NRhPd2 (space group I4/mmm, tetragonal) / ML-r²SCAN / intraband plasma frequency: 4.84 eV
Ag (001) on top of Ta-terminated TaB2 (0001) (aluminium diboride type) / ML-r2SCAN+rVV10 (remark: this method failed a lab check) / W_sep: 3.24 J m-2
Zr5Y (space group P-62m, hexagonal) / ML-r²SCAN / formation enthalpy: 0.04 eV/atom
NaNiH9C6S3N7 (space group P21/c) / ML-r2SCAN+rVV10 / valence-band hole effective mass: 9.2 m0